All results below come from a machine-learned surrogate that estimates what the named method would give; none is a calculation or measurement. Some random noise has been added.

If you need the pairing energy for neutral pair from neutral constituents (positive means attraction) for the Sc interstitial adjacent to the Nb interstitial (Sc_{i}–Nb_{i}) in zinc-blende Si0.5Ge0.5 (chemically ordered alloy), ML-HSE gives 1.07 eV.
For As occupying one Si site located at the silicon (110)/zirconium carbide (rock salt) boundary (remark: an idealized interface), the dopant segregation energy expected from ML-r²SCAN is -1.07 eV.
Turning to the defect in silicon made by adding a single Fe interstitial to the vacancy-centred BV cluster, the ML-HSE trap binding energy (last interstitial only, all species neutral, positive if trapped) amounts to 4.5 eV.
In the ML-HSE description of S incorporated on the Si sublattice neighboring interstitial Ag in zincblende Si0.5Ge0.5 (F-43m, cubic, ordered alloy structure), the Eb (neutral defects, positive if bound) is 1.1 eV.
Here the capture energy (drop in energy on adding one neutral interstitial to the neutral cluster) for diamond-cubic Ge (Fd-3m) containing the Na_i defect attached to the P4V cluster is given by ML-HSE as 2.26 eV.
For an extra B atom between lattice sites at the silicon (110) face beneath a layer of zirconium disilicide (C49) (remark: an idealized interface), the segregation energy (final minus initial energy as the dopant leaves the semiconductor interior for the best interface site) expected from ML-r²SCAN is about -3.2 eV.
According to ML-HSE, the binding energy (positive if they attract) (between neutral defects) for substitutional Cu on the Ge site next to substitutional F on the Ge site in zinc-blende SiGe (an ordered alloy) equals about 1.0 eV.
According to ML-r²SCAN, the dopant segregation energy (positive if the dopant prefers the semiconductor interior to every interface site) for Ga substituting for Si at the interface of hafnium digermanide on silicon (001) (remark: an idealized interface) equals -1.1 eV.
If you need the solute segregation energy (energy with the dopant at its preferred interface site less that with it in the semiconductor) for Ge on the Si sublattice at the boundary between silicon (111) and a film of Ir$_2$Si (remark: an idealized interface), ML-r²SCAN gives about -0.2 eV.
Based on ML-r²SCAN, the impurity-modified work of separation for a layer of platinum (111) on a substrate of spinel-structured magnesium aluminate (001) with B at a coverage of 1.50 ML sandwiched between them (remark: not checked against measurements) is estimated at 0.2 J m⁻².
